{"compound": "PtSnO4(CO2)", "space_group": "P63mc", "system": "neutral Vac(Pt), Pt-rich", "method": "ML-r2SCAN meta-GGA", "E_f [eV]": 6.3}
{"compound": "Sr4In2O", "space_group": "I41/amd", "system": "neutral Vac(In), In-rich", "method": "ML-r2SCAN meta-GGA", "E_f [eV]": 2.2}
{"compound": "AgSbTeS", "space_group": "R3m", "system": "neutral Te vacancy, Te-rich", "method": "ML-r²SCAN+rVV10", "E_f [eV]": 1.2}
{"compound": "CrOsSbO6", "space_group": "P-31c", "system": "neutral Vac(O), O-rich", "method": "ML-r²SCAN+U", "E_f [eV]": 3.9}
{"compound": "In2SnTe", "space_group": "R-3m", "system": "neutral Vac(Te), Te-rich", "method": "ML-r²SCAN+rVV10", "E_f [eV]": 1.8}
{"compound": "Sc4Ti13Ag3N9", "space_group": "P-1", "system": "neutral Vac(N), N-rich", "method": "ML-r2SCAN meta-GGA", "E_f [eV]": 4.4}
{"compound": "Ni7Ru5", "space_group": "P2", "system": "neutral Vac(Ru), Ru-rich", "method": "ML-r2SCAN meta-GGA", "E_f [eV]": 1.5}
{"compound": "Dy3Zn8Si2P3S21", "space_group": "P21/m", "system": "neutral S vacancy, S-rich", "method": "ML-HSE06+D3", "E_f [eV]": 2.0}
{"compound": "La2CoPtC", "space_group": "P4/mmm", "system": "neutral C vacancy, C-rich", "method": "ML-r2SCAN meta-GGA", "E_f [eV]": 1.2}
{"compound": "In7AlO12", "space_group": "C2/c", "system": "neutral Vac(O), O-rich", "method": "ML-r2SCAN meta-GGA", "E_f [eV]": 4.0}
{"compound": "Sr2GeNbO6", "space_group": "Fm-3m", "system": "neutral Vac(O), O-rich", "method": "ML-r2SCAN meta-GGA", "E_f [eV]": 4.7}
{"compound": "NiBa2Pt2", "space_group": "I4/mmm", "system": "neutral Vac(Ni), Ni-rich", "method": "ML-r2SCAN meta-GGA", "E_f [eV]": 0.3}
{"compound": "Zn2Si3O8", "space_group": "C2/m", "system": "neutral Vac(O), O-rich", "method": "ML-r2SCAN meta-GGA", "E_f [eV]": 5.3}
{"compound": "defect chalcopyrite ZnIn2Se4", "system": "neutral Vac(Se), Se-rich", "method": "ML-r²SCAN+rVV10", "E_f [eV]": 2.3}
{"compound": "CaZn4Pb2Se7", "space_group": "P-1", "system": "neutral Se vacancy, Se-rich", "method": "ML-r²SCAN+rVV10", "E_f [eV]": 2.9}
{"compound": "C2O10Ce2F10N2", "space_group": "P63mc", "system": "neutral Vac(F), F-rich", "method": "ML-r²SCAN+rVV10", "E_f [eV]": 2.3}
{"compound": "CaNi2As2", "space_group": "I4/mmm", "system": "neutral Vac(Ca), Ca-rich", "method": "ML-r2SCAN meta-GGA", "E_f [eV]": 3.2}
{"compound": "Ba3Pt2Ga", "space_group": "Pnma", "system": "neutral Vac(Pt), Pt-rich", "method": "ML-DFT (PBEsol)", "E_f [eV]": 1.7}
{"compound": "In2Ti6N7", "space_group": "P63/mmc", "system": "neutral N vacancy, N-rich", "method": "ML-r2SCAN meta-GGA", "E_f [eV]": 2.4}
{"compound": "KZn2Co4Si8O24", "space_group": "P2", "system": "neutral Vac(O), O-rich", "method": "ML-r2SCAN meta-GGA", "E_f [eV]": 2.7}
{"compound": "La3N4H3", "space_group": "P2/m", "system": "neutral Vac(La), La-rich", "method": "ML-r2SCAN meta-GGA", "E_f [eV]": 6.1}
{"compound": "Y7Cu16TaO32", "space_group": "P1", "system": "neutral Vac(Cu), Cu-rich", "method": "ML-r2SCAN meta-GGA", "E_f [eV]": 1.7}
{"compound": "Sr2NiSn6", "space_group": "P-3m1", "system": "neutral Sn vacancy, Sn-rich", "method": "ML-r2SCAN meta-GGA", "E_f [eV]": 0.4}
{"compound": "CdGa2O4", "space_group": "P21/c", "system": "neutral Vac(O), O-rich", "method": "ML-r2SCAN meta-GGA", "E_f [eV]": 3.8}
{"compound": "FeSe2O5", "space_group": "C2/c", "system": "neutral O vacancy, O-rich", "method": "ML-r²SCAN+U", "E_f [eV]": 2.5}
{"compound": "SrAuAl2", "space_group": "Cmcm", "system": "neutral Au vacancy, Au-rich", "method": "ML-r2SCAN meta-GGA", "E_f [eV]": 2.7}
{"compound": "Rh5C16", "space_group": "Pmma", "system": "neutral Vac(Rh), Rh-rich", "method": "ML-r2SCAN meta-GGA", "E_f [eV]": 2.4}
{"compound": "Ta3Zn3N", "space_group": "Fd-3m", "system": "neutral Vac(Zn), Zn-rich", "method": "ML-r2SCAN meta-GGA", "E_f [eV]": 1.9}
{"compound": "Sc5Sb3", "space_group": "P63/mcm", "system": "neutral Vac(Sc), Sc-rich", "method": "ML-r²SCAN+rVV10", "E_f [eV]": 0.9}
{"compound": "Cu2HgGa2S5", "space_group": "C2221", "system": "neutral Vac(Cu), Cu-rich", "method": "ML-r2SCAN meta-GGA", "E_f [eV]": 0.6}
{"compound": "Sr4Sb2O", "space_group": "I4/mmm", "system": "neutral Vac(Sr), Sr-rich", "method": "ML-r²SCAN+rVV10", "E_f [eV]": 3.7}
{"compound": "C4H6CuO6", "space_group": "P21/c", "system": "neutral Vac(H), H-rich", "method": "ML-r2SCAN meta-GGA", "E_f [eV]": 2.0}